{"formula": "Na2P3", "sg": "Fmmm", "case": "(111) face", "xc": "ML-r²SCAN", "E_vac − E_VBM [eV]": 3.45}
{"formula": "Cs12Al2TlBiSb8", "sg": "P-1", "case": "(101) face", "xc": "ML-r²SCAN", "E_vac − E_VBM [eV]": 2.49}
{"formula": "Cs3CuSi4", "sg": "Pmmn", "case": "(010) face", "xc": "ML-r²SCAN", "E_vac − E_VBM [eV]": 1.63}
{"formula": "C16H38N4O4", "sg": "P-1", "case": "(010) face", "xc": "ML-r²SCAN", "E_vac − E_VBM [eV]": 5.32}
{"formula": "KNiV3O9", "sg": "P-6c2", "case": "(11-22) face", "xc": "ML-r2SCAN+rVV10", "E_vac − E_VBM [eV]": 6.91}
{"formula": "Gd2PtO5", "sg": "Pnma", "case": "(001) face", "xc": "ML-r²SCAN", "E_vac − E_VBM [eV]": 4.94}
{"formula": "Mg3MnO4", "sg": "Cmmm", "case": "(021) surface", "xc": "ML-r2SCAN+U", "E_vac − E_VBM [eV]": 3.82}
{"formula": "dysprosium(III) hydride", "sg": "Pnnm", "case": "(011) face", "xc": "ML-r²SCAN", "remark": "4f levels left out", "E_vac − E_VBM [eV]": 4.85}
{"formula": "Mn2HfSnO6", "sg": "Pbcm", "case": "(100) face", "xc": "ML-r2SCAN+U", "E_vac − E_VBM [eV]": 4.80}
{"formula": "AgRhS2", "sg": "Cc", "case": "(010) face", "xc": "ML-r²SCAN", "E_vac − E_VBM [eV]": 5.51}
{"formula": "manganous sulfite", "sg": "Cmc21", "case": "(010) face", "xc": "ML-r2SCAN+U+rVV10", "E_vac − E_VBM [eV]": 6.26}
{"formula": "MnSiO4", "sg": "Cmmm", "case": "(010) face", "xc": "ML-r2SCAN+U", "E_vac − E_VBM [eV]": 7.80}
{"formula": "iron sesquioxide", "sg": "Cmc21", "case": "(010) face", "xc": "ML-r²SCAN", "E_vac − E_VBM [eV]": 6.93}
{"formula": "beryllium aluminium oxide", "sg": "P21/m", "case": "(10-1) face", "xc": "ML-r²SCAN", "E_vac − E_VBM [eV]": 6.44}
{"formula": "CsNpWO6", "sg": "Imma", "case": "(013) surface", "xc": "ML-r²SCAN", "E_vac − E_VBM [eV]": 4.42}
{"formula": "MgCdS2", "sg": "P3m1", "case": "(0001) surface", "xc": "ML-r2SCAN+rVV10", "E_vac − E_VBM [eV]": 6.16}
{"formula": "ordered Ga0.75In0.25P", "sg": "I-42m", "case": "(102) face", "xc": "ML-r²SCAN", "E_vac − E_VBM [eV]": 5.54}
{"formula": "LiAlP2Se6", "sg": "P-31c", "case": "(0001) face", "xc": "ML-r2SCAN+rVV10", "E_vac − E_VBM [eV]": 6.24}
{"formula": "BaNd2BeO5", "sg": "P21/c", "case": "(201) face", "xc": "ML-r²SCAN", "remark": "4f levels left out", "E_vac − E_VBM [eV]": 4.69}
{"formula": "Cd7TeSe2S4", "sg": "P2/m", "case": "(111) face", "xc": "ML-r²SCAN", "E_vac − E_VBM [eV]": 5.73}
{"formula": "Y2TeSe2", "sg": "R-3m", "case": "(40-41) surface", "xc": "ML-r²SCAN", "E_vac − E_VBM [eV]": 5.68}
{"formula": "AgZn2GaS4", "sg": "I-4", "case": "(101) face", "xc": "ML-r²SCAN", "E_vac − E_VBM [eV]": 6.02}
{"formula": "Nd2MoTe4O14", "sg": "P-1", "case": "(1-10) surface", "xc": "ML-r²SCAN", "remark": "4f levels left out", "E_vac − E_VBM [eV]": 6.46}
{"formula": "CsTaO2N2H4", "sg": "P43212", "case": "(001) face", "xc": "ML-r²SCAN", "E_vac − E_VBM [eV]": 4.80}